Ca4Bi2O(001)/AgGaSe2(103) heterostructure by ML-r²SCAN+rVV10 with HSE06 band edges -> valence offset (film less substrate) 1.26 eV
Fm-3m PbS(100) on R-3m Ba3Nb2O8(01-12) by ML-r²SCAN+rVV10 with HSE06 band edges -> valence offset (film less substrate) 3.22 eV
cubic HfO2(110)/ZnIn2Te4(100) heterostructure by ML-r²SCAN+rVV10 with HSE06 band edges -> valence offset (film less substrate) -1.12 eV
Pbca PdSe2(001) on R-3m RbSmO2(10-14) by ML-r²SCAN+rVV10 with HSE06 band edges (remark: 4f levels left out) -> valence offset (film less substrate) 0.63 eV
I-42d AgGaS2(101) on Pnma CaSc2O4(001) by ML-r²SCAN+rVV10 with HSE06 band edges -> valence offset (film less substrate) 1.61 eV
AlInAs2(100) [zincblende (110)]/cubic SrZrO3(110) heterostructure by ML-r²SCAN+rVV10 with HSE06 band edges -> valence offset (film less substrate) 3.43 eV
SrHfO3(001)/Bi2MgO6(110) heterostructure by ML-r²SCAN+rVV10 with HSE06 band edges -> valence offset (film less substrate) 0.00 eV
Ge2As2Te5(0001)/SrO(100) heterostructure by ML-r²SCAN+rVV10 with HSE06 band edges -> valence offset (film less substrate) 0.72 eV
Fm-3m NaF(100) on C2/m Ga2O3(100) by ML-r²SCAN+rVV10 with HSE06 band edges -> valence offset (film less substrate) -1.95 eV
Cs2O(10-14)/SrTiO3(100) heterostructure by ML-r²SCAN+rVV10 with HSE06 band edges -> valence offset (film less substrate) 1.29 eV
InTaO4(110)/ZrGeO4(001) heterostructure by ML-r²SCAN+rVV10 with HSE06 band edges -> valence offset (film less substrate) 0.31 eV
SiC(110) (F-43m)/KTmO2(0001) (R-3m) heterostructure, fit 2 by ML-r²SCAN+rVV10 with HSE06 band edges (remark: 4f levels left out) -> valence offset (film less substrate) -0.95 eV
KNiF3(100)/Bi2GeTe4(0001) heterostructure by ML-r²SCAN+rVV10 with HSE06 band edges -> valence offset (film less substrate) -2.35 eV
TlSbTe2(0001)/PbSe(111) heterostructure by ML-r²SCAN+rVV10 with HSE06 band edges -> valence offset (film less substrate) 0.13 eV
trigonal La2O3(01-11)/NdOBr(001) heterostructure by ML-r²SCAN+rVV10 with HSE06 band edges (remark: 4f levels left out) -> valence offset (film less substrate) 1.69 eV
P21/m ZrSe3(001) on Pbca PdSe2(001) by ML-r²SCAN+rVV10 with HSE06 band edges -> valence offset (film less substrate) -0.54 eV
Fm-3m Na2O(111) on P63/mmc Li3As(10-10) by ML-r²SCAN+rVV10 with HSE06 band edges -> valence offset (film less substrate) -1.83 eV
Fm-3m Cs2PtCl6(111) on I4/mmm Ca4As2O(001) by ML-r²SCAN+rVV10 with HSE06 band edges -> valence offset (film less substrate) -2.27 eV
HgCdO2(010)/MgI2(0001) heterostructure by ML-r²SCAN+rVV10 with HSE06 band edges -> valence offset (film less substrate) 0.99 eV
ZrGeTe4(010)/TiO2(110) (P42/mnm) heterostructure by ML-r²SCAN+rVV10 with HSE06 band edges -> valence offset (film less substrate) 2.88 eV
PtF4(110)/RbTbSe2(10-14) heterostructure, fit 2 by ML-r²SCAN+rVV10 with HSE06 band edges (remark: 4f levels left out) -> valence offset (film less substrate) -1.76 eV
CaZnF4(101)/BaS(100) heterostructure by ML-r²SCAN+rVV10 with HSE06 band edges -> valence offset (film less substrate) -4.04 eV
PbF2(110)/AlP(100) heterostructure by ML-r²SCAN+rVV10 with HSE06 band edges -> valence offset (film less substrate) -2.58 eV
Mg2Si(110)/LaVO4(011) heterostructure by ML-r²SCAN+rVV10 with HSE06 band edges -> valence offset (film less substrate) 4.45 eV